{"formula": "Ta11Al10.6Si9.7Ti2O66.7 glass", "xc": "ML-r2SCAN+rVV10", "remark": "a learned potential made the glass", "density ρ [g/cm3]": 4.6}
{"formula": "AlP/HgxCd1−xS (x = 0.375) interface (substrate: GaP(001))", "xc": "ML-HSE06+SOC", "remark": "this method failed a lab check", "barrier height for electrons going from AlP to Hg0.375Cd0.625S [eV]": -0.8}
{"formula": "Sr2SiGeTe2Au2Se8", "sg": "R3", "xc": "ML-r2SCAN+rVV10", "remark": "without LO-TO splitting", "highest-frequency Γ mode without LO–TO splitting [1/cm]": 425}
{"formula": "NbRhTiGa", "sg": "F-43m", "xc": "ML-hybrid DFT (HSE06)", "estimated energy band gap [eV]": 0.2}